ML-r2SCAN gives orthorhombic SrMo2O6 (space group Pmma, orthorhombic) an estimated VBM–CBM gap of 0.0 eV.
ML-r2SCAN gives the neutral point defect V_O in monoclinic ScGaO2 (space group P21/c, monoclinic) (under oxygen-rich conditions) a ΔE_f of 5.6 eV.
ML-r2SCAN+rVV10 predicts that Cu(100) (Fm-3m)/AuAl2(101) (I4/mcm) (remark: this method failed a lab check) has an interfacial work of separation of 2.8 J m-2.
ML-r2SCAN+rVV10 predicts that LiI(100) (Fm-3m)/Cu3TaTe4(110) (P-43m) (remark: this method failed a lab check) has an interfacial work of separation of 0.4 J m-2.